Learned estimates of DFT results (not first-principles results):

Li2O(111) deposited on CdTe(111)B, fit 2 | ML-r2SCAN+rVV10 with HSE06 band edges | valence band lineup (Li2O measured from CdTe) -1.0 eV
ordered BaTe0.25Se0.75 [R-3c] | ML-r2SCAN and r2SCAN+rVV10 | low-frequency dielectric constant 12
a-Si–Sb–S (24 at.% Si, 7 at.% Sb and 69 at.% S) | an ML model of a learned potential | mass density 2.0 g/cm³
Y2SiO5(−111) (X2 oxyorthosilicate type)/Sb(0001) interface | ML-r2SCAN+rVV10 (remark: this method failed a lab check) | interfacial cleavage energy 0.4 J m-2
amorphous Si74Ti26 oxynitride with 40% N | ML-r²SCAN (remark: a learned potential made the glass) | static relative permittivity ε_r 9
MgAl2TiN4(01-18) surface [R-3m] | ML-r²SCAN | surface energy σ 1.6 J m-2
AgNbO3/LaGaO3 on LSAT(001) | an ML model of a dielectric-dependent hybrid with spin–orbit coupling (remark: this method failed a lab check) | conduction band lineup (LaGaO3 measured from AgNbO3) 2.7 eV
a-Hf-Ta-Al-O-N (cation ratio Hf:Ta:Al = 46:32:22, N/(N+O) = 0.49) | ML-r²SCAN (remark: a learned potential made the glass) | static relative permittivity ε_r 22
HfN(110) (rock salt type)/Pt(001) interface | ML-r2SCAN+rVV10 (remark: this method failed a lab check) | interfacial cleavage energy 4.7 J m-2
Sc6Zn23Ge [C2/m] | ML-r²SCAN | K_0 93 GPa
HfFeIrAl [F-43m], at 300 K | ML-r²SCAN | isotope-pure lattice thermal conductivity (LTC) 21 W/m-K
Al2BeSiTe4 [I-42m], Al antisite on the Be site (Al_Be), in the growth that favours it most | ML-r2SCAN+rVV10 with HSE06 band edges (remark: further charges may be stable) | formation energy (E_F = E_g/2) 0.3 eV